Calculated results with some random noise added

At the approximate HSE06 level, the nearest-neighbour configuration of Sn substituting for Ge and a single Si vacancy in zinc-blende SiGe (F-43m) (an ordered alloy) shows a +1/0 charge-state transition energy above the VBM of -0.15 eV.
According to approximate HSE06, one Ga atom in place of a host Si atom paired with the Si monovacancy at nearest-neighbour distance in 4H-SiC (P63mc) (remark: Ga_Si–v_Si can rearrange into a lower defect) has a E(-2/-3) − E_VBM of 2.92 eV.
At the approximate HSE06 level, Ga on the As sublattice immediately neighbouring the Te-on-As substitution in zinc-blende GaAs (F-43m) shows an association energy for Ga_As(-2) + Te_As(+1) → Ga_As–Te_As(-1) of 0.56 eV.
At the approximate HSE06 level, the Ga_Al-Hf_Al complex in θ-Al2O3 shows a transition level above valence band (+1/-1) of 5.52 eV.
According to approximate HSE06, Ti substituting for In immediately neighbouring a single C atom replacing O in bixbyite In2O3 (remark: the host may rearrange around C_O–Ti_In(+5); C_O–Ti_In(+5) may not be converged) has a +5/+2 ionization level above the VBM of 2.32 eV.
At the approximate HSE06 level, Zr at a Hf site beside an Y_Hf substitution in monoclinic HfO2 (remark: the host may rearrange around Y_Hf(+1)) shows a binding energy associated with Y_Hf(+1) + Zr_Hf(0) → Y_Hf–Zr_Hf(+1) of -0.14 eV.
According to approximate HSE06, a complex of substitutional arsenic on the silicon sublattice and phosphorus on the silicon site in α-quartz SiO2 (remark: the host may rearrange around As_Si–P_Si(0)) has a binding energy, neutral complex from neutral partners of 3.86 eV.
At the approximate HSE06 level, the first-neighbour pair formed by a vacant Mg site and a vacancy on the Mg sublattice in B1 MgO (remark: v_Mg–v_Mg(0) can rearrange into a lower defect; the host may rearrange around v_Mg–v_Mg(0)) shows a 0/-2 transition level relative to the CBM (downward) of 5.16 eV.
According to approximate HSE06, Si on Ga's site next to interstitial F in crystalline InGaZnO4, with Ga and Zn ordered in rows (remark: Si_Ga–F_i(0) can rearrange into a lower defect; Si_Ga–F_i can rearrange into a lower defect; F_i can rearrange into a lower defect) has a E_B (neutral) of 2.25 eV.
According to approximate HSE06, the W_Hf-V_Hf complex in HfZrO4 (Pc) (an ordered alloy) (remark: W_Hf–v_Hf(-4) may not be converged; W_Hf–v_Hf can rearrange into a lower defect; v_Hf can rearrange into a lower defect; a level of W_Hf–v_Hf may be missing) has a pair binding energy (W_Hf(0) + v_Hf(-4) → W_Hf–v_Hf(-4)) of -0.22 eV.
According to approximate HSE06, the first-neighbour pair formed by one Sc atom in place of a host Ga atom and the V_N defect in wurtzite GaN has an energy lowering upon pairing, Sc_Ga(0) + v_N(+1) → Sc_Ga–v_N(+1) of 0.17 eV.
At the approximate HSE06 level, C on the Si site paired with P substituting for Si in β-Si3N4 shows a neutral complex dissociation energy of 2.39 eV.